Co4Cu6GeO11 (P-1), (111) surface
functional: ML-DFT-r2SCAN
ionization energy: 4.91 eV

amorphous titanium phosphorus oxide (Ti$_{0.84}$P$_{0.16}$O$_{2.08}$)
functional: ML-DFT-r2SCAN
remark: a learned potential made the glass
total dielectric constant (electronic + ionic): 22.6

Se6 Y2 Zn3 (R3, No. 146), Y vacancy, in the growth that favours it most
functional: ML-r2SCAN+rVV10 with HSE06 band edges
remark: further charges may be stable
defect formation energy E^f for a mid-gap Fermi level: 1.23 eV

Al0.1875Ga0.8125N/In0.0625Al0.6875Ga0.25N on In0.125Ga0.875N(0001)
functional: ML-HSE06 with spin–orbit coupling
remark: this method failed a lab check
ΔE$_c$ (In$_{0.0625}$Al$_{0.6875}$Ga$_{0.25}$N relative to Al$_{0.1875}$Ga$_{0.8125}$N): 0.40 eV

double-layer AlO(OH)
functional: ML-r2SCAN+rVV10
remark: this method failed a lab check
reversible work of separation per unit interface area: 0.931 J m-2

ScZn/ZnSe(001) interface
functional: ML-DFT-r2SCAN
interface energy per unit area: -0.64 J m-2

H1 Mo2 O8 Rb3 (P$\bar{3}$m1, No. 164)
functional: ML-DFT-r2SCAN
electron band mass: 6.5 mₑ

La$_2$O$_3$(0001) with a Bi(0001) overlayer
functional: ML-r2SCAN+rVV10 with HSE06 band edges
Schottky barrier to the conduction band: 2.83 eV